| crystal | functional | remark | static dielectric constant |
|---|---|---|---|
| melt-quenched amorphous Sn₀.₈₇Nb₀.₁₃O₀.₇₉N₀.₈₅ | ML-r²SCAN | a learned potential made the glass | 24.1 |
| melt-quenched amorphous Ta₀.₆₁Zr₀.₂Si₀.₁₉O₂.₁N₀.₁₃ | ML-r²SCAN | a learned potential made the glass | 15.9 |
| amorphous Hf71Si17H12 oxide | ML-r²SCAN | a learned potential made the glass | 14.6 |
| melt-quenched amorphous (SiO₂)₀.₇₈(Y₂O₃)₀.₀₉₉(SrO)₀.₁₂₁ | ML-r²SCAN | a learned potential made the glass | 7.10 |
| amorphous P75Ni25 oxynitride with 36% N | ML-r²SCAN | a learned potential made the glass | 6.98 |
| melt-quenched amorphous (Ga₂O₃)₀.₅₅(Al₂O₃)₀.₂₅₂(SnO₂)₀.₁₉₈ | ML-r²SCAN | a learned potential made the glass | 11.0 |
| melt-quenched amorphous (Y₂O₃)₀.₄₁₈(HfO₂)₀.₅₈₂ | ML-r²SCAN | a learned potential made the glass | 19.1 |
| melt-quenched amorphous (SiO₂)₀.₃₈(TiO₂)₀.₃₃₇(GeO₂)₀.₁₉₆(Ta₂O₅)₀.₀₈₇ | ML-r²SCAN | a learned potential made the glass | 9.3 |
| melt-quenched amorphous (Al₂O₃)₀.₂₀₈(SiO₂)₀.₄₀₃(La₂O₃)₀.₁₈₁(HfO₂)₀.₂₀₈ | ML-r²SCAN | a learned potential made the glass | 12.4 |
| melt-quenched amorphous Si₃₅Te₂₉Se₃₆ (at.%) | ML-r²SCAN | a learned potential made the glass | 7.6 |
| melt-quenched amorphous In₂₆As₂₉S₄₅ (at.%) | ML-r²SCAN | a learned potential made the glass | 16.1 |
| melt-quenched amorphous Ge₅₇As₁₂Te₃₁ (at.%) | ML-r²SCAN | a learned potential made the glass | 27.2 |